compound & space group & case & theory & remark & result \\
\hline
cubic CuCl(110) grown on cubic InP(111)A, coincidence cell 2 & - & - & ML-r²SCAN+rVV10 & this method failed a lab check & separation work 0.9 J/m² \\
Zr2SnC & P63/mmc & - & ML-r2SCAN & without LO-TO splitting & top zone-centre optical mode 560 cm⁻¹ \\
a-Zr$_{19}$Ge$_{10}$C$_4$N$_{67}$ (at.%) & - & - & ML-r2SCAN & a learned potential made the glass & formation energy -1.0 eV per atom \\
Au$_3$Ag deposited on a-ZrO$_2$, interfacial oxygen 7 nm⁻² & - & - & ML-r2SCAN & a learned potential made the glass; this method failed a lab check & metal gate effective work function 6.1 eV \\
cubic YMg$_2$Al$_2$ & I$\bar{4}$3m, #217 & - & ML-r2SCAN & - & modulus of rigidity 34 GPa \\
VPt$_2$ on Ga$_2$AsSb(110) & - & - & ML-r2SCAN & - & γ$_{int}$ 0.5 J/m² \\
BaGa2As2 & P21/c & N on As's site, in the growth that favours it most & ML-r²SCAN+rVV10 with HSE06 band edges & further charges may be stable & formation energy ΔE$_f$ with the Fermi level at the center of the bandgap 1.6 eV \\
fcc Pt(110) grown on pyrite-type RuTe$_2$(111) & - & - & ML-r²SCAN+rVV10 & this method failed a lab check & separation work 2.7 J/m² \\
triclinic SrCa$_3$Sc$_2$Am$_2$O$_{12}$ & P1, #1 & neutral O vacancy, O-rich & ML-r2SCAN & - & defect formation energy 2.7 eV \\
monoclinic CsRhP$_2$S$_7$ (011) & C2, #5 & - & ML-r²SCAN+rVV10 & - & ionization energy 5.2 eV \\
a-Si$_{10}$As$_{18}$Sb$_8$Se$_{64}$ (at.%) & - & - & ML-r²SCAN+rVV10 & a learned potential made the glass & density 4.2 g cm⁻³ \\
rhombohedral Ca$_2$Pd$_5$Au$_{12}$ (10$\bar{1}$1) & R$\bar{3}$m, #166 & - & an ML model of the study of adsorption in HSE06+D4 (starting from r²SCAN's structures) & - & energy of adsorption of hydrogen from D4-corrected HSE06 -0.5 eV \\